| Formula | Symmetry | System | Method | Remark | Result |
|---|---|---|---|---|---|
| a-SiO2/a-HfO2 (oxide layer: 50% Be + 50% Y, 10.9×10¹⁴ cations/cm²) | - | - | ML-r2SCAN meta-GGA | a learned potential made the glass; this method failed a lab check; the HfO2 is largely crystalline | change in threshold voltage -0.192 V |
| Nb3Au2/SiGe(100) stack | - | - | ML-r2SCAN with HSE06 band edges | this method failed a lab check | Schottky barrier Φ_n 0.58 eV |
| two-layer BiSe2 | - | - | ML-r2SCAN+rVV10 | this method failed a lab check | W_sep 0.338 J/m² |
| LaO3PdRb | #12 | - | ML-r2SCAN+U | - | predicted VBM–CBM gap 0.85 eV |
| Fe7O16Si4Zn | #7 | - | ML-HSE06 hybrid DFT | - | electronic part of the relative permittivity (ε_el) 3.38 |
| amorphous Ge-Ga-Si (22 at.% Ga and 18 at.% Si, balance Ge) | - | - | ML-r2SCAN+D3 | a learned potential made the glass | E_form -0.30 eV/atom |
| amorphous As3Se82S15 | - | - | ML-r2SCAN+rVV10 | a learned potential made the glass | E_form 0.09 eV/atom |
| α-S3Tb2 | - | Er-on-Tb substitution (ErTb) | ML-HSE06 hybrid DFT | further charges may be stable; 4f levels left out | E(1+/0) - E_VBM 0.01 eV |
| CdAgInSe3 | Cm | - | ML-G0W0 with spin-orbit coupling | - | predicted VBM–CBM gap 0.74 eV |
| Li2Mo2O7 | #2 | Li self-interstitial (Li_i) | ML-r2SCAN with HSE06 band edges | further charges may be stable | E(1+/0) - E_VBM 3.68 eV |
| amorphous hafnium scandium aluminum silicon oxide (Hf0.33Sc0.28Al0.27Si0.12O1.725) | - | - | ML-r2SCAN with HSE06's shift | a learned potential made the glass; this method failed a lab check | predicted E_g (Tauc) 5.73 eV |
| amorphous HfAlON (34.5 at.% Hf, 5.6 at.% Al, 25.2 at.% O and 34.8 at.% N) | - | - | ML-r2SCAN meta-GGA | a learned potential made the glass | static relative permittivity 23.6 |
| 1L ZrSe2/VTe2 interface | - | - | ML-r2SCAN+rVV10 | - | unrelaxed work of separation W_sep 0.28 J/m² |
| Lu2S4Sr | #63 | - | ML-HSE06 hybrid DFT | - | electronic part of the relative permittivity (ε_el) 5.35 |
| Si0.71875Ge0.28125/Si0.15625Ge0.84375 heterojunction, coherently strained to (001)-oriented Si0.75Ge0.25 | - | - | ML-HSE06 with spin–orbit coupling | this method failed a lab check | band offset CBM(Si0.15625Ge0.84375) − CBM(Si0.71875Ge0.28125) 0.26 eV |
| Ge5Mn2(100) slab | #127 | - | ML-RPBE | - | RPBE adsorption energy of N 0.40 eV |